Estimated by a model fitted to DFT

Task: estimate the surrogate r2SCAN+rVV10 result for monoclinic CoGe(100) on TaN(10-11) [P-62m].
Answer: W_sep 2.81 J m-2

Task: estimate the surrogate r2SCAN+rVV10 result for Pb(001) deposited on Zr-terminated CaZrO3(010) (remark: this method failed a lab check: a work of adhesion's change between two substrates).
Answer: W_sep 0.54 J m-2

Task: estimate the surrogate r2SCAN+rVV10 result for Pnnm PtGe2(101) on Fm-3m BaF2(110) (remark: this method failed a lab check: work of separation).
Answer: W_sep 0.58 J m-2

Task: estimate the surrogate r2SCAN+rVV10 result for P4/nmm ZrSiS(001) on P6/mmm ZrB2(11-20).
Answer: W_sep 1.58 J m-2

Q: What does surrogate r2SCAN+rVV10 give for hexagonal PtSb(10-10) on cubic SrZrO3(100) (remark: this method failed a lab check: work of separation)?
A: The W_sep is 0.91 J m-2.

Q: What does surrogate r2SCAN+rVV10 give for cubic TiRu(100) on cubic ZnTe(110) (remark: this method failed a lab check: work of separation)?
A: The W_sep is 2.2 J m-2.

Task: estimate the surrogate r2SCAN+rVV10 result for hexagonal ScTe(10-10) on cubic ZrRu(111).
Answer: W_sep 2.39 J m-2

Q: What does surrogate r2SCAN+rVV10 give for Os(0001) deposited on Al-terminated LiAlO2(101) (remark: this method failed a lab check: a work of adhesion's change between two substrates)?
A: The W_sep is 1.72 J m-2.